formula; symmetry; method; E_f [eV atom⁻¹]
MnCuAs2Ir2S5; P1; ML-r²SCAN; -0.5
Al4InAgO8; C2; ML-r²SCAN+rVV10; -2.7